Estimated by a model fitted to DFT

estimated r²SCAN+rVV10 gives Th(110) grown on GeSe(100) (remark: this method failed a lab check: work of separation) a work of separation of 2.48 J/m².

estimated r²SCAN+rVV10 gives Ag3Sn(001) grown on hexagonal GaN(10-10) (remark: this method failed a lab check: work of separation) a work of separation of 1.26 J/m².

estimated r²SCAN+rVV10 predicts that Sr2Nb2O7(010) grown on KDyS2(10-14) has a work of separation of 0.83 J/m².

estimated r²SCAN+rVV10 gives P6/mmm FeSn(0001) on P6/mmm ThNi2(0001) a work of separation of 3.78 J/m².

estimated r²SCAN+rVV10 gives V(110) bonded to SiC(110) (zinc blende structure) (remark: this method failed its lab check) a work of separation of 4.48 J/m².

estimated r²SCAN+rVV10 predicts that Fd-3m Bi2Ru2O7(110) on Im-3m Nb(110) has a work of separation of 4.65 J/m².

estimated r²SCAN+rVV10 gives CuFeO2(01-12) grown on MnO2(110) a work of separation of 1.66 J/m².

estimated r²SCAN+rVV10 predicts that Nb(110) bonded to LiTaO3(11−20) (lithium niobate type) (remark: this method failed a lab check: a work of adhesion's change between two substrates) has a work of separation of 2.32 J/m².

estimated r²SCAN+rVV10 gives MnPd(110) grown on MgTe(10-10) (remark: this method failed a lab check: work of separation) a work of separation of 1.21 J/m².

estimated r²SCAN+rVV10 predicts that Cr(100) grown on LiTl(100) has a work of separation of 2.08 J/m².

estimated r²SCAN+rVV10 predicts that rhombohedral Al2O3(01-12) grown on ZnO2H2(101) has a work of separation of 1.4 J/m².

estimated r²SCAN+rVV10 predicts that SrPd5(11-21) grown on Sn(110) has a work of separation of 2.75 J/m².

estimated r²SCAN+rVV10 gives YRh2(100) grown on RbSmO2(10-14) (remark: this method failed a lab check: work of separation) a work of separation of 1.49 J/m².

estimated r²SCAN+rVV10 predicts that TiTe2(0001) grown on TaP(103) has a work of separation of 0.52 J/m².

estimated r²SCAN+rVV10 predicts that LuMg(100) grown on YGa2(0001) has a work of separation of 3.03 J/m².

estimated r²SCAN+rVV10 gives NbGe2(10-11) grown on ThNi2(10-11) a work of separation of 2.96 J/m².

estimated r²SCAN+rVV10 predicts that Pd(111) bonded to B-terminated YB2(0001) (aluminium diboride type) (remark: this method has passed no lab check, and failed one on pairs that react) has a work of separation of 4.94 J/m².

estimated r²SCAN+rVV10 predicts that Pnma MoGe2(001) on P42/nmc ZrO2(101) (remark: this method failed a lab check: work of separation) has a work of separation of 1.81 J/m².

estimated r²SCAN+rVV10 predicts that NbP(101) grown on Ca3GeO(110) (remark: this method failed a lab check: work of separation) has a work of separation of 2.2 J/m².

estimated r²SCAN+rVV10 gives Bi(0001) on BaO-ended BaZrO3(001) (cubic perovskite structure) (remark: this method failed a lab check: a work of adhesion's change between two substrates) a work of separation of 0.38 J/m².

estimated r²SCAN+rVV10 gives ZrSi(001) grown on Cu(100) a work of separation of 3.05 J/m².

estimated r²SCAN+rVV10 gives P6/mmm HfB2(10-11) on P6/mmm YCu5(10-10) a work of separation of 2.85 J/m².

estimated r²SCAN+rVV10 predicts that HoMg(100) grown on AlAs(110) (remark: this method failed a lab check: work of separation) has a work of separation of 2.18 J/m².

estimated r²SCAN+rVV10 predicts that P6/mmm TiB2(0001) on Fddd TiSi2(001) has a work of separation of 4.65 J/m².